Calculated results with some random noise added

## HfSiO4 (I41/amd), La on Hf's site next to N on O's site
approximate DFT-HSE06 results
binding energy Eb (Fermi level in the middle of the gap, > 0 is attractive): -0.68 eV

## ferroelectric orthorhombic hafnia, pair made of Ti on the Hf site and F on the O site
approximate DFT-HSE06 results
binding energy Eb (neutral pair from neutral constituents, > 0 is attractive): 2.19 eV